Formula & Symmetry & System & Functional & Remark & Result \\
\hline
amorphous As8Ge12S49Te31 & - & - & ML-r2SCAN with HSE06's shift & a learned potential made the glass; this method failed a lab check & predicted E$_{g}$ (Tauc) 1.1 eV \\
LaSe/Si(110) & - & - & ML-r²SCAN & - & energy per unit interface area 1.0 J/m2 \\
LaCuOS & P4/nmm & interstitial H, in the growth that favours it most & ML-r2SCAN with HSE06 band edges & further charges may be stable & energy of defect formation with the Fermi level at the gap centre 2.1 eV \\
CoSi$_{2}$(110)/ML HfS$_{2}$ contact & - & - & ML-r2SCAN+rVV10 with HSE06 band edges & this method failed a lab check & φ$_{Bn}$ 0.4 eV \\
NbPd7 & I4/mmm & (001) surface & ML-RPBE & - & E$_{ad}$ of Cl using RPBE -0.7 eV \\
InP$_{0.5625}$As$_{0.4375}$/In$_{0.5}$Ga$_{0.5}$As$_{0.75}$P$_{0.25}$ heterojunction, coherently strained to (001)-oriented GaAs & - & - & ML-HSE06 with spin–orbit coupling & this method failed a lab check & barrier height for holes going from InAs$_{0.4375}$P$_{0.5625}$ to In$_{0.5}$Ga$_{0.5}$As$_{0.75}$P$_{0.25}$ 0.0 eV \\
HfPd$_{3}$/AlN(000$\bar{1}$) & - & - & ML-r2SCAN with HSE06 band edges & this method failed a lab check & φ$_{Bn}$ 2.5 eV \\
Cd$_{3}$Sn$_{2}$O$_{7}$ & Cmcm & migration of the O vacancy, ion charge: -2, path: the easiest & ML-HSE06 on a learned potential's paths & - & migration energy barrier 0.8 eV \\
LaRh$_{5}$Al$_{7}$ & Imm2 & - & ML-r²SCAN & - & formation energy -0.9 eV atom⁻¹ \\
amorphous Ge17Sb9Te74 & - & - & ML-r2SCAN+D3 & a learned potential made the glass & formation energy per atom 0.1 eV atom⁻¹ \\
Y2Pd5Zn5 & Pmmm & - & ML-r2SCAN, quasi-harmonic to first order & - & mean linear thermal expansion coefficient at 300 K from r2SCAN 14 10⁻⁶/K \\
Nb$_{3}$Si$_{4}$ & Immm & - & ML-r²SCAN & - & mean linear CTE at 300 K 7 10⁻⁶/K \\
Ta$_{4}$Sb & I4/m & - & ML-r²SCAN & - & predicted bandgap 0.0 eV \\
C$_{14}$H$_{14}$Ta$_{2}$O$_{4}$Cu & P1 & - & ML-r2SCAN+rVV10 & - & m$_{e}$* 11 m₀ \\
MgZnSi & F-43m & - & ML-r²SCAN & - & formation energy -0.1 eV atom⁻¹ \\
B$_{4}$As$_{2}$O$_{9}$ & P3 & (20$\bar{2}$1) slab, from the bulk band edges & ML-HSE06 & - & ionization potential 8.0 eV \\
Sr2BiScO6 & P21/c & Hf on Sc's site & ML-HSE06 & further charges may be stable & charge-state transition level (0/+) referenced to the VBM 3.3 eV \\
BeGa$_{2}$GeP$_{4}$ & I$\bar{4}$2m & - & ML-r2SCAN and r2SCAN+rVV10 & - & static ε$_{r}$ 11 \\
Na$_{2}$CaAu$_{2}$O$_{5}$ & Cm & - & an ML model of a calculation of effective masses (r2SCAN on HSE06's structure, without spin-orbit coupling) & - & average hole effective mass 2.7 m₀ \\
ZrAuGe & Pnma & (001) slab & ML-r²SCAN & - & E$_{vac}$ − E$_{F}$ 4.5 eV \\
R$\bar{3}$c Ga$_{2}$O$_{3}$(0001)/P$\bar{1}$ HfZrO$_{4}$(110) [baddeleyite (110)] interface & - & - & ML-r2SCAN+rVV10 with HSE06 band edges & - & barrier height for holes going from Ga$_{2}$O$_{3}$ to HfZrO$_{4}$ -0.4 eV \\
WFe7N & I-4m2 & - & ML-r²SCAN & - & formation energy 0.0 eV atom⁻¹ \\
Ba$_{2}$AgC & P1 & neutral vacancy on the Ag sublattice, Ag-rich limit & ML-r²SCAN & - & E$_{form}$ 0.4 eV \\
Al7Ga7BiAs13 & Pbca & - & ML-r²SCAN & - & m$_{e}$* 0.15 m₀ \\